{"compound": "orthorhombic Gd7Ir2Se2", "space_group": "Imm2, orthorhombic", "method": "ML-r2SCAN meta-GGA", "solar energy absorption of an opaque layer [%]": 52.0}
{"compound": "hexagonal LaHICl", "space_group": "P63mc, hexagonal", "method": "ML-r²SCAN+rVV10 shifted to the HSE06 gap", "n⊥c (λ = 589 nm)": 2.18}
{"compound": "hexagonal LaZnAl5", "space_group": "P-6, hexagonal", "method": "ML-r2SCAN meta-GGA", "reflectivity (550 nm) [%]": 69.4}
{"compound": "rhombohedral La9Al4Zn2Ru12", "space_group": "R3m, rhombohedral", "method": "ML-r2SCAN meta-GGA", "imaginary part of the dielectric constant due to interband transitions at 2 eV": 23.7}
{"compound": "orthorhombic Sr2Zn11Ga7Ir3", "space_group": "Imm2, orthorhombic", "method": "ML-r2SCAN meta-GGA", "ε′(633 nm)": -6.4}
{"compound": "monoclinic La6MnAl2", "space_group": "C2/m, monoclinic", "method": "ML-r2SCAN meta-GGA", "P-wave velocity VP [km s⁻¹]": 3.26}
{"compound": "VCd3Pt", "space_group": "P-1", "system": "neutral V vacancy, V-rich", "method": "ML-r2SCAN meta-GGA", "total moment difference (final − initial) [μ_B]": 2.18}
{"compound": "triclinic La4Y2Br6N3Cl3", "space_group": "P-1, triclinic", "method": "ML-r²SCAN + SOC", "valence-band spin-splitting energy [meV]": 0.00}
{"compound": "FeP2(101) deposited on Sr2Nb2O7(010)", "method": "ML-r²SCAN+rVV10 with HSE06 band edges", "conduction band offset ΔEc (positive if lower in Sr2Nb2O7) [eV]": 0.50}
{"compound": "Bi2Mn4O11", "space_group": "C2/m", "method": "ML-HSE06+D3", "predicted direct band gap [eV]": 2.57}
{"compound": "orthorhombic Cs2NbI2Cl4", "space_group": "Fmmm, orthorhombic", "method": "ML-r²SCAN+rVV10 shifted to the HSE06 gap", "direct absorption coefficient at 589 nm [per μm]": 0.1}
{"compound": "Ca3Eu9As6P2Ir8", "space_group": "C2/m", "method": "ML-r²SCAN+rVV10", "reflectance at the dip [%]": 37.1}
{"compound": "orthorhombic MgSiO3", "space_group": "Pna21, orthorhombic", "system": "300 K", "method": "ML-r2SCAN meta-GGA", "lattice thermal diffusivity [mm²/s]": 2.32}
{"compound": "tetragonal Y2Pd", "space_group": "P-4b2, tetragonal", "method": "ML-r2SCAN meta-GGA", "ρ·λ [×10⁻¹⁶ Ω m²]": 31.9}
{"compound": "rhombohedral AcHBr2", "space_group": "R3m, rhombohedral", "method": "ML-r²SCAN+rVV10", "energy of cohesion [eV per atom]": 4.13}
{"compound": "cubic TiRhBi", "space_group": "F-43m, cubic", "method": "ML-r²SCAN+rVV10", "modulus of elasticity in tension [GPa]": 124}